Machine-learning estimates for real and hypothetical materials (not first-principles results):

compound; space group; system; method; remark; result
Co₂Cu₄Ge₃S₉; Cmc2₁, No. 36; v_S, in the growth limit that most favours this defect; ML-r2SCAN with HSE06 band edges; further charges may be stable; energy of defect formation with the Fermi level at the gap centre 1.3 eV
SrMoGeO₆; P2₁2₁2, No. 18; v_O, in the growth limit that most favours this defect; ML-r2SCAN+rVV10 with HSE06 band edges; further charges may be stable; energy of defect formation with the Fermi level at the gap centre -0.4 eV
magnesium tungsten oxide MgWO₄; I4₁/a, No. 88; Mgᵢ, in the growth limit that most favours this defect; ML-r2SCAN with HSE06 band edges; further charges may be stable; energy of defect formation with the Fermi level at the gap centre 0.8 eV
ZnTaS₃F; P1̄, No. 2; Li_Zn, in the growth limit that most favours this defect; ML-r2SCAN with HSE06 band edges; further charges may be stable; energy of defect formation with the Fermi level at the gap centre 0.8 eV
Cd4HgSe5; R3m; Cd vacancy, in the growth that favours it most; ML-r2SCAN+rVV10 with HSE06 band edges; further charges may be stable; energy of defect formation with the Fermi level at the gap centre 1.6 eV
Be₂Ge₂AsP₃; Pnma, No. 62; Oᵢ; an ML model of the study of a defect (r2SCAN, against HSE06's band edges); further charges may be stable; ΔEf of the defect at midgap under optimal growth conditions for its formation 3.4 eV
yttrium oxide Y₂O₃; Cmc2₁, No. 36; v_O, in the growth limit that most favours this defect; ML-r2SCAN with HSE06 band edges; further charges may be stable; energy of defect formation with the Fermi level at the gap centre -2.1 eV
Mg7ZnSe8; F-43m; F on Se's site; an ML model of the study of a defect (r2SCAN+rVV10, against HSE06's band edges); further charges may be stable; ΔEf of the defect at midgap under optimal growth conditions for its formation 1.1 eV
lanthanum manganese indium sulfide LaMnInS₃; Pnma, No. 62; v_S, in the growth limit that most favours this defect; ML-r2SCAN+rVV10 with HSE06 band edges; further charges may be stable; energy of defect formation with the Fermi level at the gap centre 2.0 eV
MgCd2ZnSe4; I-4; Al on Mg's site, in the growth that favours it most; ML-r2SCAN+rVV10 with HSE06 band edges; further charges may be stable; energy of defect formation with the Fermi level at the gap centre -0.6 eV
copper gallium aluminum selenide Cu₃GaAl₂Se₆; C2, No. 5; Hg_Al, in the growth limit that most favours this defect; ML-r2SCAN with HSE06 band edges; further charges may be stable; energy of defect formation with the Fermi level at the gap centre 0.2 eV
ScAuSn; F-43m; Zn on Sn's site, in the growth that favours it most; ML-r2SCAN with HSE06 band edges; further charges may be stable; energy of defect formation with the Fermi level at the gap centre 1.2 eV
RhPSe; P2₁/c, No. 14; v_Se, in the growth limit that most favours this defect; ML-r2SCAN with HSE06 band edges; further charges may be stable; energy of defect formation with the Fermi level at the gap centre 2.7 eV
cesium vanadium oxide Cs₃VO₄; Pnma, No. 62; C_O; an ML model of the study of a defect (r2SCAN, against HSE06's band edges); further charges may be stable; ΔEf of the defect at midgap under optimal growth conditions for its formation 3.7 eV
strontium tin oxide Sr₄Sn₃O₁₀; I4/mmm, No. 139; N_Sn, in the growth limit that most favours this defect; ML-r2SCAN with HSE06 band edges; further charges may be stable; energy of defect formation with the Fermi level at the gap centre 4.8 eV
Na8As2S; C2/m; interstitial H; an ML model of the study of a defect (r2SCAN, against HSE06's band edges); further charges may be stable; ΔEf of the defect at midgap under optimal growth conditions for its formation 0.8 eV
Ba5Ga6O14; P21/c; As on Ga's site, in the growth that favours it most; ML-r2SCAN with HSE06 band edges; further charges may be stable; energy of defect formation with the Fermi level at the gap centre 0.6 eV
Ga3AlP4; Cm; Ga on Al's site, in the growth that favours it most; ML-r2SCAN with HSE06 band edges; further charges may be stable; energy of defect formation with the Fermi level at the gap centre -0.1 eV
ordered Ge₀.₂₅Si₀.₇₅; P4̄m2, No. 115; Hᵢ, in the growth limit that most favours this defect; ML-r2SCAN with HSE06 band edges; further charges may be stable; energy of defect formation with the Fermi level at the gap centre 2.1 eV
neodymium nickel oxide NdNiO₂; P2₁/m, No. 11; Zr_Nd, in the growth limit that most favours this defect; ML-r2SCAN+rVV10 with HSE06 band edges; further charges may be stable; energy of defect formation with the Fermi level at the gap centre 1.8 eV
scandium silver selenide ScAgSe₂; P2₁2₁2₁, No. 19; Seᵢ, in the growth limit that most favours this defect; ML-r2SCAN with HSE06 band edges; further charges may be stable; energy of defect formation with the Fermi level at the gap centre 1.2 eV
Ti₂O₃(SO₄); I4/mcm, No. 140; v_Ti, in the growth limit that most favours this defect; ML-r2SCAN with HSE06 band edges; further charges may be stable; energy of defect formation with the Fermi level at the gap centre 5.7 eV
Al2AmS4; Cccm; S on Am's site, in the growth that favours it most; ML-r2SCAN with HSE06 band edges; further charges may be stable; energy of defect formation with the Fermi level at the gap centre 1.4 eV
ordered Hg₀.₂₅Cd₀.₇₅S; P4̄3m, No. 215; F_S; an ML model of the study of a defect (r2SCAN+rVV10, against HSE06's band edges); further charges may be stable; ΔEf of the defect at midgap under optimal growth conditions for its formation 0.7 eV
ordered Ga₀.₂₅Al₀.₇₅N; Cm, No. 8; Ge_Ga, in the growth limit that most favours this defect; ML-r2SCAN with HSE06 band edges; further charges may be stable; energy of defect formation with the Fermi level at the gap centre 0.3 eV
CsAs₂Se₃; Pnma, No. 62; P_Se, in the growth limit that most favours this defect; ML-r2SCAN+rVV10 with HSE06 band edges; further charges may be stable; energy of defect formation with the Fermi level at the gap centre 1.1 eV
aramayoite (Ag₃BiSb₂S₆); -; Sb_S; an ML model of the study of a defect (r2SCAN, against HSE06's band edges); further charges may be stable; ΔEf of the defect at midgap under optimal growth conditions for its formation 1.2 eV
potassium sodium plutonium oxide K₂NaPuO₅; Immm, No. 71; v_O, in the growth limit that most favours this defect; ML-r2SCAN+rVV10 with HSE06 band edges; further charges may be stable; energy of defect formation with the Fermi level at the gap centre 0.3 eV
Cu₂CdGeSe₄; I4̄2m, No. 121; Cu_Cd, in the growth limit that most favours this defect; ML-r2SCAN+rVV10 with HSE06 band edges; further charges may be stable; energy of defect formation with the Fermi level at the gap centre 0.3 eV
potassium dysprosium telluride KDyTe₂; R3̄m, No. 166; Hᵢ; an ML model of the study of a defect (r2SCAN+rVV10, against HSE06's band edges); further charges may be stable; ΔEf of the defect at midgap under optimal growth conditions for its formation 1.9 eV
lithium gold fluoride LiAuF₄; C2/c, No. 15; Cuᵢ, in the growth limit that most favours this defect; ML-r2SCAN with HSE06 band edges; further charges may be stable; energy of defect formation with the Fermi level at the gap centre 1.8 eV
Si₄CS₆; F4̄3m, No. 216; B_C; an ML model of the study of a defect (r2SCAN+rVV10, against HSE06's band edges, with one trapped carrier's self-interaction removed); further charges may be stable; ΔEf of the defect at midgap under optimal growth conditions for its formation 0.7 eV